Compound, Symmetry, Theory, Drude plasma energy ħΩ_p [eV]
ordered Mg0.5Zn0.5Hf2, "P4/mmm, tetragonal", ML-r²SCAN, 3.36
GeLa5Te4, "I4/m, tetragonal", ML-r2SCAN+rVV10, 3.76
AgY2Zn2, "P2/m, monoclinic", ML-r²SCAN, 3.44
Cu4Pd3, "R-3, rhombohedral", ML-r²SCAN, 5.45